Learned estimates of DFT results for materials that may not exist (not first-principles results).

At the ML-DFT (r2SCAN) level, hexagonal Y₂AuSi₃ (P6₃/mmc, No. 194) shows a 633 nm reflectance of 53.7 %.

At the ML-DFT (r2SCAN) level, orthorhombic Rh₃PtSi₂ (Pmc2₁, No. 26) shows a 633 nm reflectance of 55.3 %.

According to ML-DFT (r2SCAN), Pt4Co3Zn (Pmmm) has a 633 nm reflectance of 62.9 %.

At the ML-DFT (r2SCAN) level, tetragonal CaAg₂Ga₂ (P4/nmm, No. 129) shows a 633 nm reflectance of 78.0 %.

At the ML-DFT (r2SCAN) level, La5Hf5Zn2Sb3 (I4/mmm) shows a 633 nm reflectance of 47.9 %.

According to ML-r2SCAN+rVV10, hexagonal LaAuSb (P6₃/mmc, No. 194) has a 633 nm reflectance of 51.3 %.

At the ML-DFT (r2SCAN) level, trigonal Mg₆TaZn₃Ag₉Ir₆Os (P3m1, No. 156) shows a 633 nm reflectance of 61.7 %.

At the ML-DFT (r2SCAN) level, Ba2Ag3Ga4Sb (P-4m2) shows a 633 nm reflectance of 56.0 %.

At the ML-DFT (r2SCAN) level, Pr2Al3PtGe4 (P-4m2) shows a 633 nm reflectance of 60.2 %.

At the ML-DFT (r2SCAN) level, tetragonal PuCo₄Sn₂Ge₄ (I4̄2m, No. 121) shows a 633 nm reflectance of 52.7 %.

At the ML-DFT (r2SCAN) level, tetragonal NiPd₂Ag (P4/mmm, No. 123) shows a 633 nm reflectance of 67.1 %.

At the ML-r2SCAN+rVV10 level, rhombohedral La₈Ga₃NPt₄ (R3̄m, No. 166) shows a 633 nm reflectance of 52.6 %.

According to ML-DFT (r2SCAN), cubic GaPdRhAl (F4̄3m, No. 216) has a 633 nm reflectance of 51.3 %.

According to ML-DFT (r2SCAN), Zr6Hf3SN2 (C2/m) has a 633 nm reflectance of 52.1 %.

At the ML-DFT (r2SCAN) level, Sr2Al3AuGa4 (P-4m2) shows a 633 nm reflectance of 55.6 %.

At the ML-DFT (r2SCAN) level, orthorhombic Ca₂In₂Sb₃ (Cmcm, No. 63) shows a 633 nm reflectance of 47.5 %.